Estimates from a network trained on simulations for materials that may not exist (not calculations)

ML-r²SCAN+rVV10 gives Sr4Ba4PtHf7O24 (P-3m1) a bulk modulus B0 of 177 GPa.